ML-r2SCAN+rVV10 predicts that Sn<sub>4</sub>BeSr<sub>2</sub>S<sub>3</sub>F<sub>8</sub> (space group C2/c, monoclinic) has a bulk modulus B<sub>0</sub> of 37.5 GPa.
ML-r2SCAN gives VRhPdS<sub>4</sub> (space group Imma, orthorhombic) an enthalpy of formation of -0.72 eV per atom.
ML-r2SCAN gives the InCd<sub>3</sub>Ba<sub>2</sub>(111) surface (space group Cm, monoclinic) a surface energy σ of 0.51 J/m2.
ML-r2SCAN with HSE06 band edges gives a film of YIn<sub>3</sub> on Si(111) (remark: this method failed a lab check) an n-type barrier height of 0.32 eV.
ML-r2SCAN gives a neutral Co vacancy in WCoPt2 (space group Cmcm) (Co-rich) a formation energy E<sub>f</sub> of 1.42 eV.
ML-r2SCAN+U gives MgMnF4 (space group Cmmm) a CBM effective mass of 0.54 mₑ.
ML-r2SCAN+rVV10 predicts that Pd<sub>4</sub>N<sub>4</sub>Cl<sub>3</sub>F<sub>3</sub> (space group C2/m, monoclinic) has a CBM effective mass of 1.52 mₑ.
ML-HSE06 predicts that Ga<sub>2</sub>Rb<sub>2</sub>B<sub>2</sub>O<sub>7</sub> (space group P-3m1, trigonal) has an estimated band gap of 5.43 eV.
ML-HSE06 predicts that MnTiF<sub>6</sub> (manganese hexafluorotitanate) (space group P-1, triclinic) has a high-frequency relative permittivity of 2.40.
ML-r2SCAN+rVV10 with HSE06 band edges gives the P2<sub>1</sub>2<sub>1</sub>2<sub>1</sub> KAs(010)/Fm-3m SrF<sub>2</sub>(111) interface a hole barrier from KAs into SrF<sub>2</sub> of 6.72 eV.
ML-r2SCAN+rVV10 gives amorphous W53Y23Sr18Pb6 oxynitride with 52% N (remark: a learned potential made the glass) a ρ of 6.94 g cm⁻³.
ML-r2SCAN gives Ca8Cu4AsP7 (space group C2/m) an enthalpy of formation of -1.07 eV per atom.
ML-r2SCAN gives Ca<sub>2</sub>Ba<sub>3</sub>O<sub>5</sub> (space group Cm, monoclinic) an isotropic average of the lattice thermal conductivity tensor at room temperature without isotopic disorder (phonon Boltzmann equation, r2SCAN meta-GGA) of 2.07 W/(m K).
ML-r2SCAN gives the Ti<sub>5</sub>ScC<sub>5</sub>(201) surface (space group C2/m, monoclinic) a workfunction of 3.72 eV.
ML-r2SCAN+rVV10 predicts that the (100) surface of LaV2ReO10 (space group I4/m) has an ionization potential (IP) of 8.37 eV.
ML-r2SCAN+rVV10 predicts that the AlCsTe<sub>2</sub>(110) surface (space group I4/mcm, tetragonal) has an ionization potential (IP) of 3.16 eV.